formula & space group & system & functional & remark & result \\
\hline
Ra$_4$Zn$_2$B$_2$S$_6$O$_3$ & C2/c, #15 & Ag$_{\mathrm{Zn}}$ defect, at the allowed chemical potentials that minimize its formation energy & ML-r²SCAN with HSE06 band edges & further charges may be stable & formation energy with Fermi level in mid gap 0.04 eV \\
Ca$_3$WO$_6$ & R$\bar{3}$, #148 & N$_{\mathrm{O}}$ defect, at the allowed chemical potentials that minimize its formation energy & ML-r²SCAN with HSE06 band edges & further charges may be stable & formation energy with Fermi level in mid gap 2.11 eV \\
CaTiF$_6$ & R$\bar{3}$, #148 & V$_{\mathrm{Ti}}$ defect, at the allowed chemical potentials that minimize its formation energy & ML-r²SCAN with HSE06 band edges & further charges may be stable & formation energy with Fermi level in mid gap 4.79 eV \\
ordered Hf$_{0.5}$Ti$_{0.5}$O$_2$ & P2/c, #13 & O$_{\mathrm{i}}$ defect, at the allowed chemical potentials that minimize its formation energy & ML-r²SCAN with HSE06 band edges & further charges may be stable & formation energy with Fermi level in mid gap 2.82 eV \\
ordered CdTe$_{0.5}$Se$_{0.5}$ & I$\bar{4}$2d, #122 & N$_{\mathrm{Te}}$ defect, at the allowed chemical potentials that minimize its formation energy & ML-r²SCAN+rVV10 with HSE06 band edges & further charges may be stable & formation energy with Fermi level in mid gap 2.89 eV \\
ordered Ga$_{0.5}$Al$_{0.5}$P & P$\bar{4}$m2, #115 & H$_{\mathrm{i}}$ defect, at the allowed chemical potentials that minimize its formation energy & ML-r²SCAN with HSE06 band edges & further charges may be stable & formation energy with Fermi level in mid gap 2.11 eV \\
Ca$_6$SiO$_8$ & Fm$\bar{3}$m, #225 & O$_{\mathrm{i}}$ defect, at the allowed chemical potentials that minimize its formation energy & ML-r²SCAN with HSE06 band edges & further charges may be stable & formation energy with Fermi level in mid gap 1.68 eV \\
Ag2Al2Se3S & C2 & N on S's site & an ML model of the study of a defect (r²SCAN, against HSE06's band edges) & further charges may be stable & defect's formation energy in mid-gap, under the growth that favours it 1.98 eV \\
YPSe3S & P-1 & interstitial H, in the growth that favours it most & ML-r²SCAN+rVV10 with HSE06 band edges & further charges may be stable & formation energy with Fermi level in mid gap 1.25 eV \\
Y$_3$Ga$_5$O$_{12}$ & Ia$\bar{3}$d, #230 & H$_{\mathrm{i}}$ defect & an ML model of the study of a defect (r²SCAN, against HSE06's band edges) & further charges may be stable & defect's formation energy in mid-gap, under the growth that favours it 0.61 eV \\
ZnGa$_2$S$_4$ & Imma, #74 & S$_{\mathrm{i}}$ defect, at the allowed chemical potentials that minimize its formation energy & ML-r²SCAN with HSE06 band edges & further charges may be stable & formation energy with Fermi level in mid gap 1.96 eV \\
BaSiTeO$_6$ & P312, #149 & V$_{\mathrm{Te}}$ defect, at the allowed chemical potentials that minimize its formation energy & ML-r²SCAN with HSE06 band edges & further charges may be stable & formation energy with Fermi level in mid gap 8.18 eV \\
KCaF3 & Pnma & Li on Ca's site, in the growth that favours it most & ML-r²SCAN with HSE06 band edges & further charges may be stable & formation energy with Fermi level in mid gap -1.20 eV \\
CdS & P3221 & S vacancy, in the growth that favours it most & ML-r²SCAN+rVV10 with HSE06 band edges & further charges may be stable & formation energy with Fermi level in mid gap 0.57 eV \\
SrNb$_2$O$_6$ & P2$_1$/c, #14 & Eu$_{\mathrm{Sr}}$ defect, at the allowed chemical potentials that minimize its formation energy & ML-r²SCAN with HSE06 band edges & further charges may be stable & formation energy with Fermi level in mid gap -0.81 eV \\
Cu2MgSiTe3S & Cm & Zn on Mg's site, in the growth that favours it most & ML-r²SCAN+rVV10 with HSE06 band edges & further charges may be stable & formation energy with Fermi level in mid gap 0.03 eV \\